Properties predicted by machine learning for known or invented materials (not first-principles results):

[ML-r2SCAN+rVV10] bilayer MnTaS₄ (remark: this method failed a lab check): work of separation = 0.332 J/m²
[ML-r2SCAN+U+rVV10] Mg4Ge3HCl3F12 [P-1]: hole mass = 4.9 m_e